Machine-learned estimates follow: all values approximate what the named method would give, and none is a calculation or measurement. Some random noise has been added.

Here the binding energy (positive if they attract) (between neutral defects) for a substitutional carbon impurity at the silicon site neighboring a substitutional cadmium impurity at the silicon site (C_{Si}–Cd_{Si}) in zincblende Si0.5Ge0.5 (an ordered alloy) is given by ML-estimated HSE06 as 0.35 eV.
Checked the ML-estimated HSE06 pair binding energy (neutral pair from neutral constituents, energy released on pairing) for a vacancy–Sb defect pair (V_Ge–Sb_Si) in zinc blende SiGe (alloy with ordered site occupancy) and got 1.7 eV.
Based on ML-estimated HSE06, the E_bind (neutral pair from neutral constituents, positive if bound) for a vanadium substitutional on germanium paired with a nickel substitutional on germanium in zinc-blende Si0.5Ge0.5 (ordered alloy phase) is estimated at about 1.27 eV.
Applied to the defect in silicon-I made by adding an interstitial Al atom to a single Mg4V defect (remark: all defects neutral), ML-estimated HSE06 gives the stepwise interstitial binding energy as about 3.8 eV.
Turning to a complex of one vacancy and three S on adjoining lattice sites in diamond-cubic Ge with a single Hf interstitial attached, the ML-estimated HSE06 sequential binding energy (energy with which the preformed neutral cluster holds one further neutral interstitial) amounts to about 3.0 eV.
The table lists the ML-estimated HSE06 pair binding energy (isolated defects minus complex) for neutral defects for a lithium–niobium defect pair (Li_Ge–Nb_Ge) in diamond-cubic germanium as about 2.2 eV.
Within ML-estimated HSE06, the binding energy of the added interstitial for the dopant-decorated vacancy Zn2V in diamond cubic Si (Fd-3m) with an interstitial B atom attached (remark: all defects neutral) comes to 4.7 eV.
The overall cluster binding energy (all species neutral, positive when more stable than the fully separated parts) that ML-estimated HSE06 assigns to a dopant-vacancy complex of composition TeSe3V in elemental silicon is about 10.9 eV.
With ML-estimated HSE06, the binding energy (positive if they attract) (between neutral defects) for Y on Ge's site next to interstitial Au in zinc-blende SiGe (F-43m, an ordered alloy) is about 2.6 eV.
The ML-estimated HSE06 binding energy (positive if they attract) (between neutral defects) for the Fe_i–W_i center in elemental silicon (Si) is 1.26 eV.
This section concerns Zr on Si's site next to Zr on Si's site in diamond cubic Si (Fd-3m), whose binding energy (positive if they attract) (between neutral defects) in ML-estimated HSE06 is 1.9 eV.
